Learned estimates of DFT results for real and hypothetical materials:

## Ba7Sn(BO3)6 (R-3), Vac_B^0 defect, B-rich conditions
ML-DFT-r2SCAN results
formation enthalpy: 8.72 eV